Zr3TiO8 (I-42m) by ML-r2SCAN -> cohesive energy 7.4 eV/atom
La2Mg15Ag2 (R-3m, rhombohedral) by ML-r2SCAN -> cohesive energy 2.2 eV/atom
Sc5InMg2 (I4/mcm, tetragonal) by ML-r2SCAN -> cohesive energy 3.4 eV/atom
MgIn2Ga (I-4m2) by ML-r2SCAN -> cohesive energy 2.3 eV/atom
Ba3Bi3Ge2TaO14 (P321) by ML-r2SCAN -> cohesive energy 5.3 eV/atom
Cs2NaVS4 (P2_1/m, monoclinic) by ML-r2SCAN+rVV10 -> cohesive energy 3.9 eV/atom
K3TaS4 (I-43m, cubic) by ML-r2SCAN+rVV10 -> cohesive energy 4.4 eV/atom
CsVSe2 (C2/c, monoclinic) by ML-r2SCAN -> cohesive energy 3.8 eV/atom
Ra2CrPaO6 (P63mc) by ML-r2SCAN -> cohesive energy 6.2 eV/atom
Ba5PbSi (P4/mmm) by ML-r2SCAN -> cohesive energy 2.9 eV/atom
ordered BaAgAs0.5P0.5 (P-6m2, hexagonal) by ML-r2SCAN -> cohesive energy 3.6 eV/atom
La3In2 (R-3c) by ML-r2SCAN -> cohesive energy 3.8 eV/atom
Ti3Fe3Ir3Zr2Ge (Imm2, orthorhombic) by ML-r2SCAN -> cohesive energy 6.0 eV/atom
Sc4MnPt5 (P4/mmm, tetragonal) by ML-r2SCAN -> cohesive energy 6.0 eV/atom
La2RhAgAu (P2_1/m, monoclinic) by ML-r2SCAN -> cohesive energy 4.6 eV/atom
SrFe2Ge (R-3m) by ML-r2SCAN -> cohesive energy 3.9 eV/atom
ordered Mg1.5Zn0.5I0.5Cl0.5N (P1, triclinic) by ML-r2SCAN+rVV10 -> cohesive energy 3.5 eV/atom
LaNi5As2 (Immm, orthorhombic) by ML-r2SCAN -> cohesive energy 4.6 eV/atom
La2Ta2Sn2N (I4/mmm, tetragonal) by ML-r2SCAN -> cohesive energy 5.8 eV/atom
LaSn2 (Fd-3m) by ML-r2SCAN -> cohesive energy 4.2 eV/atom
Ca2BiO2(AsO4) (Cmc2_1, orthorhombic) by ML-r2SCAN+rVV10 -> cohesive energy 5.1 eV/atom
BeSnAsP (P-1) by ML-r2SCAN+rVV10 -> cohesive energy 3.7 eV/atom
Nb2Co2Al (P4/mbm, tetragonal) by ML-r2SCAN -> cohesive energy 5.4 eV/atom
LaGa3Si8 (Amm2) by ML-r2SCAN -> cohesive energy 4.3 eV/atom
Ca2Ir5Bi (I4mm) by ML-r2SCAN -> cohesive energy 5.5 eV/atom
PbGe2Br6 (C2/m, monoclinic) by ML-r2SCAN+rVV10 -> cohesive energy 2.9 eV/atom
BaI2 (Fm-3m) by ML-r2SCAN -> cohesive energy 3.6 eV/atom
HgCuTa2O7 (C2) by ML-r2SCAN -> cohesive energy 5.8 eV/atom
Au3Ga20TiSe32 (R3m, rhombohedral) by ML-r2SCAN+rVV10 -> cohesive energy 3.5 eV/atom
CaMg2Al2 (I4/mmm, tetragonal) by ML-r2SCAN -> cohesive energy 2.6 eV/atom
CaGa2Zn2B (P4/mmm, tetragonal) by ML-r2SCAN -> cohesive energy 3.0 eV/atom
Ca5Si2N6 (C2/c, monoclinic) by ML-r2SCAN -> cohesive energy 5.1 eV/atom